Estimated by a model fitted to DFT

crystal & system & functional & remark & +4/+3 thermodynamic level (from VBM) [eV] \\
\hline
sapphire (Al2O3) & first-neighbour pair formed by Fe occupying one Al site and the N_O substitutional defect & ML-estimated HSE06 & shallow levels aren't counted & 0.32 \\